CsRb7Fe3Te21 (P-421m) by ML-r2SCAN+rVV10 and r2SCAN -> absolute hydrostatic piezoelectric constant dh 0.35 pC/N
Ca12ZnCoAg2Rh2 (F-43m, cubic) by ML-DFT (r2SCAN) -> transport spin polarization -2 %